Estimated by a model fitted to DFT

Formula; Theory; Remark; Ideal work of separation [J/m²]
Ce(111) on top of N-terminated MoN(112̄0) (δ-MoN type); estimated r²SCAN+rVV10; this method has passed no lab check, and failed one on pairs that react; 3.53
F-43m ZnSe(111)B on F-43m InP(111)B; estimated r²SCAN+rVV10; -; 0.95
P63/mmc ZrNi3(0001) on P6/mmm NbAu2(10-10); estimated r²SCAN+rVV10; -; 4.82
CrB-type TaB(010) deposited on bcc Li(110); estimated r²SCAN+rVV10; -; 2.45
cubic ScS(100) deposited on α-B₆O(011̄2); estimated r²SCAN+rVV10; this method failed a lab check: work of separation; 2.34
Zn(0001) on top of Mo₅Si₃(101) (W5Si3 type); estimated r²SCAN+rVV10; this method has passed no lab check, and failed one on pairs that react; 2.76
hexagonal Pd₂Si(0001) deposited on hexagonal GaN(0001)A; estimated r²SCAN+rVV10; this method failed a lab check: work of separation; 2.88
P-6m2 TaN(10-11) on Pbcn CaNb2O6(100); estimated r²SCAN+rVV10; this method failed a lab check: work of separation; 2.49
Cc Cu2SiS3(010) on P-3m1 MgCl2(0001); estimated r²SCAN+rVV10; -; 0.17
I4/mcm CoSn2(110) on Pm-3m TiIr3(100); estimated r²SCAN+rVV10; -; 3.43
fcc Au(100) deposited on orthorhombic IrGe(001); estimated r²SCAN+rVV10; -; 2.41
Fm-3m ZrC(100) on P-6m2 WC(10-11); estimated r²SCAN+rVV10; -; 3.26
cubic YIr₂(111) deposited on rhombohedral GaF₃(011̄2); estimated r²SCAN+rVV10; this method failed a lab check: work of separation; 2.41
D03 Fe₃Al(110) deposited on tetragonal CuAl₂(211); estimated r²SCAN+rVV10; -; 3.43
Pm-3m TbHg(110) on I41/amd TiO2(101); estimated r²SCAN+rVV10; this method failed a lab check: work of separation; 2.34
bcc Cr(100) deposited on hexagonal Si₃N₄(101̄0); estimated r²SCAN+rVV10; this method failed a lab check: work of separation; 3.15
cubic Lu₂O₃(110) deposited on cubic C(110); estimated r²SCAN+rVV10; -; 1.45
hexagonal NbN(101̄2) deposited on cubic RuS₂(100); estimated r²SCAN+rVV10; this method failed a lab check: work of separation; 3.2
cubic NaCl(110) deposited on double perovskite Ca₃WO₆(010); estimated r²SCAN+rVV10; -; 0.91
Cr(110) on top of RuO₂(101) (rutile type); estimated r²SCAN+rVV10; this method has passed no lab check, and failed one on pairs that react; 4.46
tetragonal CuAl₂(110) deposited on rhombohedral GeTe(112̄0); estimated r²SCAN+rVV10; this method failed a lab check: work of separation; 1.07
WC-type MoP(0001) deposited on rhombohedral Ga₂O₃(0001); estimated r²SCAN+rVV10; this method failed a lab check: work of separation; 2.2
cubic ScS(100) deposited on cubic ZrRh₃(100); estimated r²SCAN+rVV10; -; 2.86
zinc-blende BeTe(111)B deposited on cubic Ge(111); estimated r²SCAN+rVV10; -; 0.69
orthorhombic LiC(011) deposited on cubic ZnS(100); estimated r²SCAN+rVV10; -; 0.84
B2 YAg(110) deposited on orthorhombic BiVO₄(010); estimated r²SCAN+rVV10; this method failed a lab check: work of separation; 2.35
cubic Mg₂Sn(111) deposited on trigonal MgCl₂(0001); estimated r²SCAN+rVV10; -; 0.18
Mo(110) on top of KBr(001) (rock salt type); estimated r²SCAN+rVV10; this method failed a lab check: a work of adhesion's change between two substrates; 0.52
Cmce CoGe2(111) on Pm-3m NbIr3(110); estimated r²SCAN+rVV10; -; 3.95
trigonal TiSe₂(0001) deposited on cubic BeSe(110); estimated r²SCAN+rVV10; this method failed a lab check: work of separation; 0.22
NaCl-type ThGe(100) deposited on orthorhombic Y₃Ge₅(001); estimated r²SCAN+rVV10; -; 1.54
body-centered tetragonal In(101) deposited on Cu3Au-type PaIr₃(110); estimated r²SCAN+rVV10; -; 3.65